These calculated values have been blurred a little, so none is exact

Compound; Symmetry; Case; Theory; Remark; Result
o-HfO2; Pca21; oxygen vacancy complexed with a strontium dopant on a hafnium site; approximate HSE06; the host may rearrange around Sr_Hf–v_O(+2); (2+/0) transition level above the valence band 0.91 eV
4H-SiC; P63mc; F on C's site next to N on C's site; approximate HSE06; -; binding energy Eb (energy released on pairing) for Fermi energy at mid-gap -0.22 eV